The following values are all machine-learning estimates of the named functional's results, rather than calculations or measurements. Some random noise has been added.

The ML-predicted r2SCAN+rVV10 number for the relaxed work of adhesion of a film of Sb(0001) on Sr-terminated SrMoO3(001) with 2.14 ML of hydrogen at the interface (remark: this method has passed no lab check, and failed one on pairs that react) is about 0.2 J m-2.
ML-predicted r2SCAN+rVV10 predicts the separation energy per unit area (after relaxation, impurity kept on the side that minimizes the energy) for an interface holding fluorine at a dose of 1.2e15 cm^-2 between Pd(001) and baddeleyite-structured HfO2(111) (remark: this method failed a lab check: a work of adhesion's change between two substrates) to be 1.74 J m-2.
In the case of silicon-site fluorine paired with germanium-site nitrogen in zinc-blende Si$_{0.5}$Ge$_{0.5}$ (ordered alloy phase), the binding energy (positive if they attract) (between neutral defects) from ML-predicted HSE06 is 2.4 eV.
We consider indium at a site normally held by Si at the boundary between SiGe(001) and a film of Sr (remark: an idealized interface), for which the ML-predicted r2SCAN best-site segregation energy (interface minus semiconductor interior) is about -1.1 eV.
At the ML-predicted HSE06 level, the pair binding energy (neutral pair from neutral constituents, energy released on pairing) for substitutional zirconium on the silicon site paired with the aluminum interstitial in zinc-blende Si0.5Ge0.5 (an ordered alloy) is 3.03 eV.
Method: ML-predicted r2SCAN+rVV10; property: relaxed work of adhesion; structure: Ru(0001)/O-terminated PdCoO2(0001) with titanium at 1/4 monolayer coverage between film and substrate (remark: this method has passed no lab check, and failed one on pairs that react); value: about 3.23 J m-2.
According to ML-predicted r2SCAN+rVV10, the film-substrate work of separation (including relaxation, with the impurity remaining on the surface where it is more stable) for an interface holding 8.9 chlorine atoms per square nanometre between Cu(111) and corundum-structured Al2O3(0001) (remark: this method failed a lab check: a work of adhesion's change between two substrates) equals 0.62 J m-2.
Our ML-predicted HSE06 estimate of the pair binding energy for neutral defects (positive = bound) for a pair made of Si-site F and Si-site N in zinc-blende SiGe (ordered alloy) is 0.7 eV.
For reference, the ML-predicted r2SCAN+rVV10 impurity-modified work of separation for Ti(0001)/ScN(001) with 5.0e14 atoms/cm² of boron between film and substrate (remark: this method failed its lab check) is 2.6 J m-2.
In the ML-predicted r2SCAN description of one niobium atom in an interstitial position at the La5Si3/Si(001) interface (remark: an idealized interface), the dopant segregation energy (best interface site relative to the semiconductor interior, negative if the interface is preferred) is about -1.2 eV.
For the trapping energy (energy released when the neutral cluster binds one more neutral interstitial) for the defect in diamond cubic Si made by adding interstitial zirconium to a vacancy whose nearest neighbours include one Be, the ML-predicted HSE06 value is 4.0 eV.
The entry for a pair made of ruthenium at an interstitial site and tantalum at the lanthanum position in hexagonal lanthanum(III) oxide (P3̄m1) records the ML-predicted HSE06 association energy for neutral pair from neutral constituents (energy released on pairing) as 1.8 eV.
Based on ML-predicted HSE06, the binding energy (neutral pair from neutral constituents, energy cost of separating the pair) for interstitial Au neighboring a Ge atom occupying a B lattice site in zinc-blende boron arsenide is estimated at 0.9 eV.
The ML-predicted r2SCAN+rVV10 functional places the relaxed separation energy per unit area for Co(0001) bonded to Ta2O5(100) with 3/4 ML of carbon in between (remark: this method failed a lab check: a work of adhesion's change between two substrates) at 0.8 J m-2.
The entry for zinc on a host lattice site at an interface site in the ScRh (relaxed from COD 2310892)/SiGe(110) stack (remark: an idealized interface) records the ML-predicted r2SCAN energy of segregation (dopant at the optimal interface site minus dopant in the semiconductor) as -1.0 eV.
For a layer of RuAl(110) on a substrate of YF3(001) with 1/2 ML of phosphorus sandwiched between them (remark: this method failed a lab check: a work of adhesion's change between two substrates), the relaxed separation work at the ML-predicted r2SCAN+rVV10 level of theory is 0.3 J m-2.
The ML-predicted r2SCAN result for the interfacial segregation energy of a single magnesium atom replacing Si at the interface of Si(001) with an overlayer of ScB12 (relaxed from COD 1511397) (remark: an idealized interface) is -3.2 eV.
